Approximate values from a learned model.

formula, space group, case, theory, surface energy σ [J/m²]
monoclinic NbPt8Ga2, C2/m, (10-1) surface plane, ML-r²SCAN, 1.67